Q: What does ML-DFT-r2SCAN give for hexagonal N$_{2}$SeTb$_{3}$ [P6$_{3}$/mmc, No. 194] (remark: 4f levels left out)?
A: The predicted electronic band gap is 0.00 eV.

Q: What does ML-DFT-r2SCAN give for orthorhombic BCa$_{2}$S$_{5}$Tl [Cmc2$_{1}$, No. 36] (remark: without LO-TO splitting)?
A: The top zone-centre optical mode is 856 cm^-1.

Q: What does ML-DFT-r2SCAN give for tetragonal Al$_{2}$B$_{5}$Ir$_{5}$Mg$_{3}$Pd$_{10}$ [P4/mmm, No. 123]?
A: The ħω_p is 3.32 eV.

Task: estimate the ML-DFT-HSE06 result for Sr4GeO5 [I4].
Answer: high-frequency relative permittivity 3.70

Q: What does ML-r2SCAN+rVV10 give for amorphous La41Ga35Hf24 oxynitride with 32% N (remark: a learned potential made the glass)?
A: The ρ is 6.77 g/cm^3.

Q: What does ML-DFT-r2SCAN give for amorphous Si$_{27.2}$La$_{5.4}$Ta$_{1.4}$O$_{66}$ (remark: a learned potential made the glass)?
A: The predicted electronic gap counting tail states is 4.43 eV.

Q: What does ML-r2SCAN+rVV10 give for a tetragonal O$_{8}$SiTi$_{3}$(100) slab [P$\bar{4}$m2, No. 115]?
A: The IP is 7.55 eV.

Q: What does ML-r2SCAN+rVV10 with HSE06 band edges give for tellurium on the mercury site in tetragonal ordered Hg$_{0.5}$Mg$_{0.5}$Te [I$\bar{4}$2d, No. 122] (remark: further charges may be stable)?
A: The (-/0) level relative to the valence band maximum is 1.40 eV.